Formula & Symmetry & Case & Functional & Remark & Result \\
\hline
junction between In$_{0.375}$Ga$_{0.625}$As$_{0.8125}$P$_{0.1875}$ and In$_{0.75}$Al$_{0.25}$As$_{0.25}$P$_{0.75}$, strained to GaAs (001) & - & - & ML-HSE06 + spin-orbit coupling & this method failed a lab check & electron barrier from the first layer into the second 0.31 eV \\
Ag2CdSiS4 & Pc & N on S's site & ML-HSE & further charges may be stable & transition level above valence band (0/-1) 0.54 eV \\
P63/mmc PdTe(0001) on Pbca ZnSb(001) & - & - & ML-r2SCAN+rVV10 & this method failed a lab check & work of separation 1.08 J/m² \\
Al$_2$O$_3$–Sc$_2$O$_3$–SiO$_2$ glass (71.6 mol% Al$_2$O$_3$, 11.9 mol% Sc$_2$O$_3$, 16.5 mol% SiO$_2$) & - & - & an ML model of a learned potential & - & density 2.99 g/cm³ \\